Estimates, from a fitted model

Table. ML-estimated band gap [electron-volts].
FePbO4: 1.25
Cs4SnPdSe5: 1.64
Zn3Tb2As4Se16: 1.50
La5As2S9I3: 2.51
Li2NiPtO3: 1.83
Sr2NiSe4O10Cl2: 3.79
NdGaAs2: 0.66
BaFeTeO: 1.21